Machine-learning estimates, not calculations

hexagonal MoTe₂(0001) covered by cubic HgF₂(111) by surrogate r²SCAN+rVV10 -> ideal work of separation (W_sep) 0.54 J/m2
I-42d CdSnAs2(110) on P-4m2 CdZnTe2(112) [zincblende (110)] by surrogate r²SCAN+rVV10 -> ideal work of separation (W_sep) 1.04 J/m2
cubic ThN(100) covered by hexagonal Ru₇B₃(10-10) by surrogate r²SCAN+rVV10 -> ideal work of separation (W_sep) 3.83 J/m2
tetragonal AgAlS₂(103) covered by cubic Rb₂Se(111) by surrogate r²SCAN+rVV10 -> ideal work of separation (W_sep) 0.44 J/m2
cubic SrCl₂(110) covered by tetragonal InGaAs₂(112) [zincblende (110)] by surrogate r²SCAN+rVV10 -> ideal work of separation (W_sep) 0.33 J/m2
body-centered cubic Li(110) covered by cubic PtAl(100) by surrogate r²SCAN+rVV10 -> ideal work of separation (W_sep) 2.09 J/m2
cubic CoSi(110) covered by cubic TmAu(110) by surrogate r²SCAN+rVV10 -> ideal work of separation (W_sep) 2.89 J/m2
interface between Pd(111) and SiO₂(001) (α-cristobalite structure) by surrogate r²SCAN+rVV10 (remark: this method failed a lab check: a work of adhesion's change between two substrates) -> separation work 1.7 J/m2